tetragonal BaMgZnGe2 (space group #119); ML-r²SCAN; rms Fermi velocity 5.12 ×10⁵ m/s
trigonal SrRe2O6 (space group #162); ML-r²SCAN; vibrational free energy (600 K) -57 meV/atom
I4/mmm SrGa4(112) on Cmcm La3TaO7(100); ML-r2SCAN+rVV10; shortest distance across 2.05 Å
monoclinic Tl2Te3 (dithallium tritelluride) (space group #9); ML-r2SCAN+rVV10; cohesive energy 2.59 eV/atom
TbRuSi2 (space group Cmcm); ML-r²SCAN; hydrostatic bulk modulus 134 GPa
orthorhombic Rb4MgSiAg2F16 (space group #71); ML-r²SCAN; distance to the next valence band 0.024 eV
monoclinic Ca3PbY3 (space group #12); ML-r²SCAN; reflectance (650 nm) 53.0 %
tetragonal RhIrPt6 (space group #123); ML-r²SCAN; largest spin moment within a sphere 0.67 μB